Estimates for ideal, clean interfaces

We ran ML-r2SCAN+rVV10 on Pt₂Si (101)/Ta (110) and found that its interfacial work of separation is 4.1 J/m².